crystal, theory, remark, n-type Schottky barrier [eV]
RuAl(110)/1L-MoSe2, ML-r2SCAN+rVV10 with HSE06 band edges, this method failed a lab check, 0.82